Surrogate-model predictions

crystal; case; theory; remark; result
4H-SiC; Ta_Si-N_i complex; ML-estimated DFT-HSE06; -; binding energy E_b for E_F at midgap (isolated defects minus complex) 1.41 eV
monoclinic HfO2; Re_Hf-Fe_i complex; ML-DFT-HSE06; shallow levels aren't counted; transition level ε(0/+) measured from the VBM 3.69 eV